Predictions of a model fitted to DFT

We ran ML-r2SCAN on Co2NiCu6 in C2/m, no. 12 and found that its formation energy is 0.08 eV atom⁻¹.
When V3Rh4Zn in Pmma is calculated with ML-r2SCAN, the formation energy is -0.43 eV atom⁻¹.